Machine-learning estimates for possibly hypothetical materials

At the ML-GGA-PBEsol level, the (101) surface of tetragonal LaB2N2 [P4/mbm] shows an E_vac − EF of 2.5 eV. At the ML model of a dielectric-dependent hybrid + spin-orbit coupling level, the KNbO3/BaGe0.25Ti0.75O3 heterojunction on SrTiO3(001) (remark: this method failed a lab check) shows a conduction-band edge of BaTi0.75Ge0.25O3 above that of KNbO3 of 0.7 eV. According to ML-r2SCAN+rVV10 with HSE06 band edges, P-4m2 InGaP2(001) [zincblende (100)] on P2/c GdTaO4(001) (remark: 4f levels left out) has a valence-band edge of InGaP2 above that of GdTaO4 of 4.0 eV. At the ML-r2SCAN with HSE06 band edges level, a Mg_Al center in orthorhombic Al4SnO7 [Pmn2_1] (remark: further charges may be stable) shows a (+1/0) defect level above the top of the valence band of 0.3 eV.